compound  space group  system  functional  ionization energy [eV]
AlOF (aluminium oxyfluoride)  C2/c, No. 15  (3 1 1) surface plane, from the bulk band edges  ML-r²SCAN  9.2
C12H16N2O12  P-1, No. 2  (1 0 2) surface plane, from the bulk band edges  ML-r²SCAN+rVV10  6.4
HgCl2 (mercury dichloride)  P-4m2, No. 115  (0 0 1) surface plane, from the bulk band edges  ML-HSE06  8.3
Na2Be(SO4)2·2H2O  P21/c  (011) surface, from the bulk band edges  ML-HSE06  8.4
MnSeO3 (manganese selenite)  Pnma, No. 62  (1 0 0) surface plane, from the bulk band edges  ML-HSE06  7.0
SrMnTeO6  P312, No. 149  (0001) surface plane, from the bulk band edges  ML-r²SCAN  4.4
Ba3(BO3)P  P6_3/mmc, No. 194  (10-14) surface plane, from the bulk band edges  ML-HSE06  2.2
Mg4Ni2O9  P2_1/c, No. 14  (1 0 0) surface plane, from the bulk band edges  ML-r²SCAN  6.2
CsSr4YAs4  R-3m, No. 166  (0001) surface plane, from the bulk band edges  ML-HSE06  2.0
Mn3N4  R-3m, No. 166  (10-17) surface plane, from the bulk band edges  ML-HSE06  5.7
CaBe3O4  P-62c  (0001) surface, from the bulk band edges  ML-r²SCAN  5.6
ordered MgTe0.2Se0.6S0.2  P3m1, No. 156  (0001) surface plane, from the bulk band edges  ML-HSE06  5.7
MnS2F12  P-1, No. 2  (1 0 -1) surface plane, from the bulk band edges  ML-r²SCAN+U+rVV10  8.5
MgHg4S5  I-4m2  (100) surface, from the bulk band edges  ML-r²SCAN+rVV10  5.8
SrAl2O4 (strontium aluminate)  Pbcn, No. 60  (0 0 1) surface plane, from the bulk band edges  ML-r²SCAN  6.5
Ba3SrNb2O9  P63/mmc  (10-10) surface, from the bulk band edges  ML-r²SCAN  3.8
C9H7NS2  P2_1/c, No. 14  (1 0 0) surface plane, from the bulk band edges  ML-HSE06  5.4
Li7V5O12  C2/m, No. 12  (1 0 0) surface plane, from the bulk band edges  ML-HSE06  3.7
KNbTe2  P6_3/mmc, No. 194  (0001) surface plane, from the bulk band edges  ML-r²SCAN  1.7
MgAl26As26Te  F-43m, No. 216  (2 1 1) surface plane, from the bulk band edges  ML-r²SCAN+rVV10  5.7
C14H12O6S3  C2/c, No. 15  (1 0 0) surface plane, from the bulk band edges  ML-r²SCAN  4.8
ordered Cs1.5Rb1.5Si0.5Ge0.5Te3  Cm, No. 8  (0 0 1) surface plane, from the bulk band edges  ML-r²SCAN  3.4
Y2CrO6  C2/c, No. 15  (0 0 1) surface plane, from the bulk band edges  ML-HSE06  6.8
ordered K0.5Rb0.5YO2  P-1, No. 2  (0 1 0) surface plane, from the bulk band edges  ML-HSE06  4.0